Values estimated by a neural network for materials that may not exist (not simulated directly)

compound & symmetry & case & method & remark & valence band maximum below the vacuum level [eV] \\
\hline
Zn5Si28P4 & P2/m & (001) surface, from the bulk band edges & ML-DFT-HSE06 & - & 4.58 \\
SrTiN2 & Pnma & (100) surface, from the bulk band edges & ML-DFT-r2SCAN & - & 3.11 \\
K2SrPbO4 & P2/m & (001) surface, from the bulk band edges & ML-DFT-HSE06 & - & 2.93 \\
SrPr2NiS5 & I4/mcm & (103) surface, from the bulk band edges & ML-DFT-r2SCAN & 4f levels left out & 5.01 \\
Sr6AlN5 & P63/mcm & (10-12) surface, from the bulk band edges & ML-DFT-HSE06 & - & 2.43 \\
CuBe3BS5 & C2221 & (101) surface, from the bulk band edges & ML-DFT-r2SCAN & - & 5.82 \\
HfVSbO6 & P-1 & (001) surface, from the bulk band edges & ML-DFT-HSE06 & - & 6.60 \\
NaCoHfS3 & P21/m & (12-2) surface, from the bulk band edges & ML-DFT-HSE06 & - & 5.11 \\
BaLa2Tb2ZrPdS10 & I4/mcm & (112) surface, from the bulk band edges & ML-DFT-r2SCAN & 4f levels left out & 5.34 \\
C2H5AgN3O3PS2 & P-1 & (010) surface, from the bulk band edges & ML-r²SCAN+rVV10 & - & 5.97 \\
KBeAlAsP & Imm2 & (051) surface, from the bulk band edges & ML-r²SCAN+rVV10 & - & 4.23 \\
Ag2Ti(As2O7)2 & C2/c & (001) surface, from the bulk band edges & ML-r²SCAN+U & - & 7.38 \\
Dy4O5S & P-3m1 & (10-13) surface, from the bulk band edges & ML-DFT-r2SCAN & 4f levels left out & 5.35 \\
Ce4Si2O7Se3 & I41/amd & (112) surface, from the bulk band edges & ML-DFT-HSE06 & - & 5.28 \\
TiO2 & C2/c & (100) surface, from the bulk band edges & ML-DFT-HSE06 & - & 8.89 \\
Si3CO4 & C2/c & (21-1) surface, from the bulk band edges & ML-DFT-HSE06 & - & 8.28 \\
PbMg15Se8S8 & Fmm2 & (110) surface, from the bulk band edges & ML-DFT-r2SCAN & - & 5.59 \\
ZnGe3Ir4S7 & P-1 & (021) surface, from the bulk band edges & ML-DFT-HSE06 & - & 5.33 \\
Ni3V2O8 & Cmce & (110) surface, from the bulk band edges & ML-DFT-HSE06 & - & 8.57 \\
olivine-type Lu2ZnS4 & - & (103) surface, from the bulk band edges & ML-DFT-HSE06 & - & 6.85 \\
LiP4O6(N3) & P6/mmm & (10-10) surface, from the bulk band edges & ML-DFT-HSE06 & - & 7.96 \\
SrBa2O5 & Pmmn & (010) surface, from the bulk band edges & ML-r²SCAN+U & - & 3.65 \\
BaTiF6 & R-3m & (01-15) surface, from the bulk band edges & ML-r²SCAN+U & - & 9.48 \\
K2NaBSb2 & Cmce & (110) surface, from the bulk band edges & ML-r²SCAN+rVV10 & - & 3.43 \\